{"formula": "lanthanum disilicide contact on zinc oxide (10-10)", "xc": "ML-r2SCAN", "interface energy [J/m²]": -2.70}
{"formula": "Ta5Si3 on β-Ga2O3(001)", "xc": "ML-r2SCAN", "interface energy [J/m²]": 1.15}
{"formula": "ZrVSi contact on silicon(001), with interfacial Zn", "xc": "ML-r2SCAN", "interface energy [J/m²]": 0.80}
{"formula": "scandium monosilicide contact on aluminum nitride (000-1)", "xc": "ML-r2SCAN", "interface energy [J/m²]": 1.84}
{"formula": "NbGa3 contact on CdZnTe2(110)", "xc": "ML-r2SCAN", "interface energy [J/m²]": 1.19}
{"formula": "Au3In contact on zinc selenide (001)", "xc": "ML-r2SCAN", "interface energy [J/m²]": 0.43}
{"formula": "W on ZnO(10-10)", "xc": "ML-r2SCAN", "interface energy [J/m²]": 1.60}
{"formula": "nickel arsenide contact on cadmium sulfide (10-10)", "xc": "ML-r2SCAN", "interface energy [J/m²]": 0.92}
{"formula": "Pt2Si on 6H-SiC(0001)", "xc": "ML-r2SCAN", "interface energy [J/m²]": 1.35}
{"formula": "AuCu3 contact on InGaP2(001)", "xc": "ML-r2SCAN", "interface energy [J/m²]": 0.78}
{"formula": "iron germanide contact on diamond(001)", "xc": "ML-r2SCAN", "interface energy [J/m²]": 4.03}
{"formula": "HfRh3 on AlGaAs2(001)", "xc": "ML-r2SCAN", "interface energy [J/m²]": 0.37}
{"formula": "VNi3 contact on SiGe(110)", "xc": "ML-r2SCAN", "interface energy [J/m²]": 0.27}
{"formula": "VAu2 on GaN(000-1)", "xc": "ML-r2SCAN", "interface energy [J/m²]": 1.22}
{"formula": "dititanium nitride contact on In2AsP(110)", "xc": "ML-r2SCAN", "interface energy [J/m²]": 0.74}
{"formula": "CuAl contact on cadmium sulfide (000-1)", "xc": "ML-r2SCAN", "interface energy [J/m²]": 0.40}
{"formula": "Au5Sn contact on 3C-SiC(001)", "xc": "ML-r2SCAN", "interface energy [J/m²]": 0.86}
{"formula": "WIr3 contact on aluminum nitride (000-1)", "xc": "ML-r2SCAN", "interface energy [J/m²]": 2.67}
{"formula": "NbSi2 on InP(110)", "xc": "ML-r2SCAN", "interface energy [J/m²]": 1.46}
{"formula": "AuIn2 contact on O-terminated diamond(110)", "xc": "ML-r2SCAN", "interface energy [J/m²]": 1.51}
{"formula": "MgIn contact on InGaAs2(001)", "xc": "ML-r2SCAN", "interface energy [J/m²]": 0.21}
{"formula": "Cu on CdS(0001)", "xc": "ML-r2SCAN", "interface energy [J/m²]": 0.82}
{"formula": "HfPt3 on InP(110)", "xc": "ML-r2SCAN", "interface energy [J/m²]": 1.01}
{"formula": "HfRh on AlSb(001)", "xc": "ML-r2SCAN", "interface energy [J/m²]": 0.32}
{"formula": "NbCrN contact on gallium nitride (0001)", "xc": "ML-r2SCAN", "interface energy [J/m²]": 0.00}
{"formula": "platinum dialuminide contact on α-Ga2O3(0001)", "xc": "ML-r2SCAN", "interface energy [J/m²]": -2.63}
{"formula": "NbAu2 on Ga2AsP(001)", "xc": "ML-r2SCAN", "interface energy [J/m²]": 1.10}
{"formula": "Ta2Co contact on gallium antimonide (001)", "xc": "ML-r2SCAN", "interface energy [J/m²]": 0.87}
{"formula": "titanium diboride contact on zinc selenide (001)", "xc": "ML-r2SCAN", "interface energy [J/m²]": 1.81}
{"formula": "ruthenium contact on AlGaN2(10-10)", "xc": "ML-r2SCAN", "interface energy [J/m²]": 3.03}
{"formula": "YGa2 contact on gallium phosphide (001)", "xc": "ML-r2SCAN", "interface energy [J/m²]": 0.32}
{"formula": "AgZn contact on zinc oxide (10-10)", "xc": "ML-r2SCAN", "interface energy [J/m²]": 0.92}